At the ML-r2SCAN level, the (13-1) surface of PtPdS2 (#1) shows a surface energy per unit area of 0.8 J/m². At the ML-r²SCAN with HSE06 band edges level, YGe/Ga2AsP(001) (remark: this method failed a lab check) shows an electron injection barrier of 0.8 eV. At the ML-r²SCAN+rVV10 level, 63.5Al2O3–28.8Ta2O5–7.7HfO2 glass (mol%) (remark: a learned potential made the glass) shows an elastic modulus of 133 GPa. According to ML-PBE0, PbSiO4 (#181) has an estimated band gap of 3.6 eV. According to ML-r2SCAN, TaAl3Ga3FeCo3Rh (Amm2) has an intrinsic resistivity at 300 K of 26 micro-ohm cm. At the ML-HSE06 level, CuTh3CeLa4S14 (#2) shows an ε_∞ of 6.4. According to ML-HSE06, on the structure from r²SCAN+rVV10, CuBiBaSe3 (#11) has an ε_∞ (HSE06) of 8. At the ML-HSE06 level, UGa2Ra3O9 (#164) shows an estimated band gap of 3.1 eV. According to ML-r2SCAN, Rh5MgSc6 (#71) has an estimated band gap of 0.0 eV. At the ML-r2SCAN level, the (001) surface of NiMoTi4 (#123) shows a surface energy per unit area of 1.8 J/m². At the ML-r2SCAN level, the (10-12) surface of Ga2V4C3 (#194) shows a work function φ of 3.9 eV. At the ML-r2SCAN level, 28.4Bi2O3–50.7SiO2–20.9Al2O3 glass (mol%) (remark: a learned potential made the glass) shows a total dielectric constant (electronic + ionic) of 12. According to ML-r2SCAN, ScGdK2S4 (#166) has a compression modulus of 49 GPa. At the ML-r²SCAN+U level, CoSrSbO5 (#15) (remark: without LO-TO splitting) shows a highest optical phonon frequency at Γ of 794 1/cm. According to ML-r²SCAN with HSE06's shift, 64.1HfO2–25.4MgO–10.5Ta2O5 glass (mol%) (remark: a learned potential made the glass; this method failed a lab check) has an estimated Tauc gap of 5.1 eV. According to an ML model of the study of adsorption in HSE06 (starting from r²SCAN's structures), the (10-11) surface of TaSc2S6 (#148) has a HSE06-calculated hydrogen adsorption energy ΔE_H of -0.8 eV.